Estimates, from a fitted model

Columns: ML-estimated volume per atom [Å³]; ML-estimated nanoindentation hardness [GPa]
GaSF7 14.0 1.8
K2GeSe3 31 1.0
K3Ag3Te2O6F6 16.0 1.6
CsRbTiF6 18.1 1.6
P3HC5ClBrO 17.5 2.2
Ba4TiSb4 38 2.2
BaAl2Mg2P4 22 5.1
H10IrSeN4O2 9.3 1.0
PrH2ClO2 12.9 2.1
Li2P2CoH2O6 11.0 4.1
Pr2V2Br2O7 16.7 4.1
BiS3O9F3 14.3 2.3
KH6Si3PO7 12.7 2.6
LiBr0.8Cl0.2 20 0.29
LaSb3 (#225) 29 1.8
TaScO4 11.5 8
RbIrCl6 27 1.1
AlMg2NaS4 (#121) 22 2.2
IrCd2 (#74) 20 3.3
LaIr2P2 17.4 8
TlGaP2Se6 26 1.6
AgInGeS4 23 2.6
Rb2SiAg2S4 26 1.5
Tl2Mo15Te19 25 2.3